Estimates, from a fitted model

Columns: ML-estimated Debye temperature [kelvin]; ML-estimated Young's modulus [GPa]; ML-estimated thermal conductivity k [W/(m K)]; ML-estimated ΔH_f [eV/atom]
La3Ga5O12: 452 156 4.6 -2.85
ErSi4Ni4 [I41/acd, No. 142]: 461 216 24 -0.65
Ni2O [P-62m]: 386 146 23 -0.63
ScAlAs: 394 133 19 -0.96
Mn2GeAg3: 250 97 14 -0.01
CeRu2Ge2C: 324 177 4.1 -0.53
Ho2Re5B4: 345 263 14 -0.40
PrPtGa3 [I4/mmm, No. 139]: 268 113 21 -0.83
ErSb12Os4: 263 142 2.5 -0.22
Cr1.1858Ti0.0242Te2: 201 64 1.9 -0.39
NbTaMn: 328 213 17 -0.12
La(GaNi)2 [Cmme, No. 67]: 227 76 15 -0.56
NaAl0.99Mg0.01Si: 375 55 4.2 -0.20
Eu7Zr3 [P63/mmc, No. 194]: 148 31.4 3.0 -0.03
Sr3SnZnO6: 400 145 1.7 -2.64
LaGa4Ge2Rh: 294 107 14 -0.58